| Compound | Symmetry | Case | Theory | Result |
|---|---|---|---|---|
| Cd2Dy6ON | Fm-3m, No. 225 | - | ML-r2SCAN | interband ε2 at 0.75 eV 8.8 |
| CaBi2S3 | P-3m1 | (10-10) surface | ML-r2SCAN | isotropic part of the surface stress tensor (positive for tension) 0.25 N/m |